# Surrogate-model predictions

compound & symmetry & system & method & remark & result \\
\hline
tetragonal TiNb$_{6}$Si$_{3}$Mo$_{4}$ & I4/mmm, no. 139 & - & ML-r2SCAN & - & energy of formation -0.41 eV/atom \\
Pm-3m CsBr(100) on P6/mmm LaCu2(10-11) & - & - & ML-r2SCAN+rVV10 & this method failed a lab check & work of separation 0.59 J/m² \\
tetragonal AlPS$_{4}$ & P-42c, no. 112 & N incorporated on the S sublattice, in the growth environment that most promotes this defect & ML-r2SCAN+rVV10 with HSE06 band edges & further charges may be stable & formation energy with Fermi level in mid gap 2.02 eV \\
tetragonal Mo$_{2}$CoFe & P4/mmm, no. 123 & - & ML-r2SCAN & - & plasma frequency 5.81 eV \\
Ge2WO5 & Pbcn & - & ML-HSE06 & - & estimated band gap 2.31 eV \\
NaSbO$_{3}$/Sr$_{0.5}$Pb$_{0.5}$Sn$_{0.5}$Ti$_{0.5}$O$_{3}$ heterojunction, (001) orientation, at the in-plane lattice constant of SrTiO$_{3}$ & - & - & an ML model of a dielectric-dependent hybrid + SOC & this method failed a lab check & hole barrier from the first layer into the second -1.70 eV \\
orthorhombic Na$_{2}$ZrO$_{3}$ & Pnma, no. 62 & - & ML-r2SCAN & - & hole mass 3.4 m_e \\
K2VCl5 & P4/mmm & - & ML-r2SCAN+U+rVV10 & - & mean electron mass 15.0 m_e \\
triclinic C$_{16}$H$_{13}$BrO & P-1, no. 2 & - & ML-r2SCAN+rVV10 & - & hole mass 8.1 m_e \\
non-crystalline Ga$_{11}$Ge$_{12}$S$_{77}$ (at.%) & - & - & ML-r2SCAN+D3 & a learned potential made the glass & formation energy -0.22 eV/atom \\
tetragonal LiIn$_{3}$As$_{2}$Se$_{2}$ & P-4m2, no. 115 & neutral As vacancy, arsenic chemical potential at its upper limit & ML-r2SCAN & - & defect formation energy 2.81 eV \\
β-Al$_{0.5}$In$_{0.5}$GaO$_{3}$/β-Al$_{1.25}$In$_{0.5}$Ga$_{0.25}$O$_{3}$ heterojunction, (010) orientation, at the in-plane lattice constant of β-Ga$_{2}$O$_{3}$ & - & - & an ML model of a dielectric-dependent hybrid + SOC & this method failed a lab check & electron barrier from the first layer into the second 0.53 eV \\
non-crystalline Bi$_{2}$O$_{3}$–TiO$_{2}$–Nb$_{2}$O$_{5}$ (32 mol% Bi$_{2}$O$_{3}$, 63.9 mol% TiO$_{2}$, 4.1 mol% Nb$_{2}$O$_{5}$) & - & - & ML-r2SCAN with HSE06's shift & a learned potential made the glass; this method failed a lab check & estimated Tauc gap 3.64 eV \\
Sn(100) on Pt-ended PtCoO2(0001) (delafossite structure) & - & - & ML-r2SCAN+rVV10 & this method failed a lab check & work of separation 4.07 J/m² \\
(0001)-oriented rhombohedral ScRu surface & R-3m, no. 166 & - & an ML model of the study of adsorption in HSE06 (starting from r2SCAN's structures) & - & adsorption energy of S by HSE06 -3.00 eV \\
Y4SnSeS & C2/m & Se and Y on each other's sites, charge: 0 & ML-r2SCAN+rVV10 & - & energy to exchange two nearby atoms 5.14 eV \\
(20-1)-oriented monoclinic ZnTiSiO$_{5}$ surface & P2$_{1}$/m, no. 11 & - & ML-r2SCAN & - & ionization energy 7.47 eV \\
trigonal Na$_{4}$LiScTeO$_{6}$ & P3m1, no. 156 & - & ML-G0W0 with spin-orbit coupling & - & estimated band gap 3.53 eV \\
Al0.375Ga0.625N/In0.125Al0.375Ga0.5N on GaN(0001) & - & - & ML-HSE06 + SOC & this method failed a lab check & electron barrier from the first layer into the second -0.39 eV \\
non-crystalline C$_{89}$Si$_{11}$ (ρ = 2.168 g/cm³) & - & - & ML-r2SCAN+rVV10 & a learned potential made the glass & Young's modulus 217 GPa \\
(110)-oriented monoclinic Dy$_{3}$FeGe$_{3}$ surface & C2/m, no. 12 & - & ML-r2SCAN+rVV10 & - & surface energy 1.52 J/m2 \\
hexagonal MoS$_{2}$(0001) on a monoclinic In$_{2}$Ge$_{2}$O$_{7}$(110) substrate & - & - & ML-r2SCAN+rVV10 with HSE06 band edges & - & valence offset (film less substrate) 2.77 eV \\
CoAl(110) on ZrO2(101) (tetragonal zirconia structure) & - & - & ML-r2SCAN+rVV10 with HSE06 band edges & - & electron barrier 1.69 eV \\
Cs3KAu2Bi2 & Pm & - & ML-r2SCAN+rVV10 & - & estimated band gap 1.13 eV \\